# Machine-learning estimates for possibly hypothetical materials

Within ML-r2SCAN with HSE06's shift, a-Si0.51Mg0.36W0.13O1.77 (remark: a learned potential made the glass; this method failed a lab check) is found to have a predicted optical band gap (Tauc) of 4.82 eV.
Within ML-r2SCAN+rVV10 with HSE06 band edges, the P41212 MgAs4(101)/F-43m BN(110) interface is found to have a band offset VBM(MgAs4) − VBM(BN) of 2.52 eV.
Within ML-r²SCAN, Sr8Al2InGa (R-3m) is found to have a predicted band gap Eg of 0.00 eV.
Sc2MgAl4HfO12 (Pm) was studied in ML-HSE (remark: without LO-TO splitting), where its ω_max(Γ) equals 782 cm-1.